Machine-learning estimates, not calculations

LaGa₂(0001) (P6/mmm) on NdZn(111) (Pm-3m) by ML-predicted r²SCAN+rVV10 → separation work 2.27 J/m2
Au(100) (Fm-3m) on AgScSe₂(0001) (P-3m1) by ML-predicted r²SCAN+rVV10 (remark: this method failed a lab check: work of separation) → separation work 1.44 J/m2
PtGe(011) (Pnma) on Au(100) (Fm-3m) by ML-predicted r²SCAN+rVV10 → separation work 2.14 J/m2
HfB₂(10-11) (P6/mmm) on Ni₃Se₂(10-11) (R32) by ML-predicted r²SCAN+rVV10 → separation work 2.48 J/m2